Surrogate-model predictions

| compound | symmetry | system | theory | remark | transition level above valence band (+5/+3) [eV] |
|---|---|---|---|---|---|
| cubic yttrium oxide | No. 206 | hafnium-carbon pair (Hf(Y)–C(i)) | ML-estimated HSE06 | shallow levels aren't counted | 2.02 |